Estimated by a model fitted to DFT

With ML-r²SCAN+rVV10, we obtain for Fm-3m TiC(100)/I-4 Cu2ZnGeTe4(100) (remark: this method failed a lab check: work of separation) a work per unit area to separate the interface into two free surfaces of 0.48 J/m2. With ML-r²SCAN+rVV10, we obtain for Fm-3m Cu(111) on F-43m ScPtSb(110) (remark: this method failed a lab check: work of separation) a work per unit area to separate the interface into two free surfaces of 2.45 J/m2. With ML-r²SCAN+rVV10, we obtain for P41212 Ti5Si4(001)/P-6m2 ZrTe(11-20) a work per unit area to separate the interface into two free surfaces of 2.36 J/m2. With ML-r²SCAN+rVV10, we obtain for P-3m1 Li2CeN2(0001) on Immm Rb2PtS2(011) a work per unit area to separate the interface into two free surfaces of 0.48 J/m2. With ML-r²SCAN+rVV10, we obtain for P63/mmc Lu(10-11)/P-6m2 TaN(10-11) a work per unit area to separate the interface into two free surfaces of 3.29 J/m2. Calculations on P63/mmc Cr2AlC(0001) on P-3m1 Ge2As2Te5(0001) with ML-r²SCAN+rVV10 (remark: this method failed a lab check: work of separation) yield a work per unit area to separate the interface into two free surfaces of 2.26 J/m2. With ML-r²SCAN+rVV10, we obtain for P-31m Ta2N(0001) on I4/mcm TiSb2(112) a work per unit area to separate the interface into two free surfaces of 3.78 J/m2. With ML-r²SCAN+rVV10, we obtain for P42/mnm RuO2(110) on Pmc21 AlGaN2(110) [wurtzite (10-10)] (remark: this method failed a lab check: work of separation) a work per unit area to separate the interface into two free surfaces of 1.75 J/m2. With ML-r²SCAN+rVV10, we obtain for Fm-3m CsF(100)/F-43m GaAs(100) a work per unit area to separate the interface into two free surfaces of 0.37 J/m2. Calculations on I4/mmm OsAl2(001)/I-42m Zr3GeO8(001) with ML-r²SCAN+rVV10 yield a work per unit area to separate the interface into two free surfaces of 2.27 J/m2. With ML-r²SCAN+rVV10, we obtain for P63/mmc Zr(10-10)/Cmc21 Zn2PN3(100) (remark: this method failed a lab check: work of separation) a work per unit area to separate the interface into two free surfaces of 2.93 J/m2. Calculations on a Ta(110) coating on Zr-terminated Zr2SnC(0001) (211 MAX type) with ML-r²SCAN+rVV10 (remark: this method has passed no lab check, and failed one on pairs that react) yield a reversible work per unit area to separate the interface into two free surfaces of 4.09 J/m2. Calculations on P42/n Zr3Ge(100)/Cmcm ZrSi2(010) with ML-r²SCAN+rVV10 yield a work per unit area to separate the interface into two free surfaces of 3.81 J/m2. With ML-r²SCAN+rVV10, we obtain for P4/nmm WO3(001)/P-3m1 Ag2BaS2(0001) a work per unit area to separate the interface into two free surfaces of 0.27 J/m2. With ML-r²SCAN+rVV10, we obtain for Pbcn Mo2C(010)/Pm-3m LaPb3(110) a work per unit area to separate the interface into two free surfaces of 2.39 J/m2. With ML-r²SCAN+rVV10, we obtain for P-62m Pd2Si(10-10)/6H SiC(0001)A (remark: this method failed a lab check: work of separation) a work per unit area to separate the interface into two free surfaces of 3.2 J/m2. Calculations on a Ce(111) coating on WSi2(110) (molybdenum disilicide type) with ML-r²SCAN+rVV10 (remark: this method has passed no lab check, and failed one on pairs that react) yield a reversible work per unit area to separate the interface into two free surfaces of 3.08 J/m2. Calculations on Pbcn W2C(010)/P-31m Ta2N(10-10) with ML-r²SCAN+rVV10 yield a work per unit area to separate the interface into two free surfaces of 6.89 J/m2. Calculations on I4/mcm TiSb2(112) on C2/m Pt3Si(11-1) with ML-r²SCAN+rVV10 yield a work per unit area to separate the interface into two free surfaces of 2.6 J/m2. Calculations on F-43m CdTe(110)/P-4m2 InGaP2(112) [zincblende (110)] with ML-r²SCAN+rVV10 yield a work per unit area to separate the interface into two free surfaces of 0.52 J/m2. With ML-r²SCAN+rVV10, we obtain for Im-3m W(110) on P-3m1 CaMg2As2(10-11) (remark: this method failed a lab check: work of separation) a work per unit area to separate the interface into two free surfaces of 1.65 J/m2. Calculations on P63/mmc Al5C3N(0001)/I41/amd HfSiO4(100) with ML-r²SCAN+rVV10 yield a work per unit area to separate the interface into two free surfaces of 1.1 J/m2. With ML-r²SCAN+rVV10, we obtain for R-3m Ti5Al2C3(0001)/P63/mmc Tm(0001) a work per unit area to separate the interface into two free surfaces of 3.19 J/m2. With ML-r²SCAN+rVV10, we obtain for P213 PtAl(110)/Fm-3m Rb2SnCl6(110) (remark: this method failed a lab check: work of separation) a work per unit area to separate the interface into two free surfaces of 0.86 J/m2. Calculations on P4/mmm CoPt(001)/Fm-3m NaBr(110) with ML-r²SCAN+rVV10 (remark: this method failed a lab check: work of separation) yield a work per unit area to separate the interface into two free surfaces of 0.79 J/m2. With ML-r²SCAN+rVV10, we obtain for Pm-3m LaPb3(111) on Fm-3m Cu(100) a work per unit area to separate the interface into two free surfaces of 2.02 J/m2. With ML-r²SCAN+rVV10, we obtain for P63/mmc WB2(0001)/Fm-3m TbAs(100) a work per unit area to separate the interface into two free surfaces of 2.9 J/m2. Calculations on P-4m2 AlGaAs2(001) [zincblende (100)]/P42/nmc ZrO2(001) with ML-r²SCAN+rVV10 yield a work per unit area to separate the interface into two free surfaces of 0.49 J/m2. Calculations on Fm-3m Cu(110) on Cmce Ba5Sb4(201) with ML-r²SCAN+rVV10 (remark: this method failed a lab check: work of separation) yield a work per unit area to separate the interface into two free surfaces of 1.67 J/m2. With ML-r²SCAN+rVV10, we obtain for Fm-3m Ni(111) on R-3m B(10-11) (remark: this method failed a lab check: work of separation) a work per unit area to separate the interface into two free surfaces of 4.41 J/m2. Calculations on R-3m CdCl2(0001)/P63/mmc InSe(0001) with ML-r²SCAN+rVV10 yield a work per unit area to separate the interface into two free surfaces of 0.23 J/m2. Calculations on P-6m2 MoP(10-10)/I4/mmm CaO2(001) with ML-r²SCAN+rVV10 (remark: this method failed a lab check: work of separation) yield a work per unit area to separate the interface into two free surfaces of 3.99 J/m2.